* Li8Pu7VAg7O31 (space group P-1), (01-2) surface: ML-r2SCAN meta-GGA ionisation energy 5.47 eV
* melt-quenched amorphous 67SiO$_2$-33MgO (mol%): ML-r²SCAN with HSE06's shift (remark: a learned potential made the glass; this method failed a lab check) estimated optical gap E$_{opt}$ from Tauc extrapolation 6.23 eV